Properties predicted by machine learning for materials that may not exist (not calculations).

[ML-r²SCAN+rVV10 with HSE06 band edges] Zr(101̄0) [P6₃/mmc] contact on AlSb(110) [F4̄3m] (remark: this method failed a lab check): Schottky barrier Φn = 0.9 eV
[ML-r²SCAN+rVV10 with HSE06 band edges] Pm-3m ErMg(110) on P-62m SrP(10-10) (remark: this method failed a lab check; 4f levels left out): Schottky barrier Φn = 0.1 eV
[ML-r²SCAN+rVV10 with HSE06 band edges] NbAu₂(101̄0) [P6/mmm] contact on GaSb(110) [F4̄3m] (remark: this method failed a lab check): Schottky barrier Φn = 0.5 eV
[ML-r²SCAN+rVV10 with HSE06 band edges] P-3m1 Sb2Te(0001) on R-3c LaAlO3(01-12), fit 3 (remark: this method failed a lab check): Schottky barrier Φn = 2.6 eV
[ML-r²SCAN+rVV10 with HSE06 band edges] Ta₅B₆(010) [Cmmm] contact on Fe₃Al₂Si₃(001) [P1̄] (remark: this method failed a lab check): Schottky barrier Φn = 0.8 eV
[ML-r²SCAN+rVV10 with HSE06 band edges] AuSn(101̄1) [P6₃/mmc] contact on CdS(110) [F4̄3m] (remark: this method failed a lab check): Schottky barrier Φn = 0.4 eV
[ML-r²SCAN+rVV10 with HSE06 band edges] I4/mcm Mo2B(001) on Cmc21 BaZnF4(110) (remark: this method failed a lab check): Schottky barrier Φn = 2.3 eV
[ML-r²SCAN+rVV10 with HSE06 band edges] YSe(100) [Fm3̄m] contact on NaInSe₂(101̄4) [R3̄m] (remark: this method failed a lab check): Schottky barrier Φn = -0.2 eV
[ML-r²SCAN+rVV10 with HSE06 band edges] LaSe(100) [Fm3̄m] contact on KNdTe₂(0001) [R3̄m] (remark: this method failed a lab check; 4f levels left out): Schottky barrier Φn = 0.8 eV
[ML-r²SCAN+rVV10 with HSE06 band edges] Au(100) [Fm3̄m] contact on CrSBr(001) [Pmmn] (remark: this method failed a lab check): Schottky barrier Φn = 0.3 eV
[ML-r²SCAN+rVV10 with HSE06 band edges] Rh(100) [Fm3̄m] contact on ZrCoBi(110) [F4̄3m] (remark: this method failed a lab check): Schottky barrier Φn = 0.6 eV
[ML-r²SCAN+rVV10 with HSE06 band edges] Ti(101̄0) [P6₃/mmc] contact on SrGeO₃(101̄) [C2/c] (remark: this method failed a lab check): Schottky barrier Φn = 0.5 eV